Tl2Sb2O(AsO4)2 (Pbam) by ML-G0W0 with spin-orbit coupling -> estimated band gap 4.27 eV